Estimates for ideal, clean interfaces

At the ML-estimated r²SCAN+rVV10 level, a film of hexagonal C(0001) on rhombohedral Sb(0001) shows a W_sep of 0.28 J m⁻².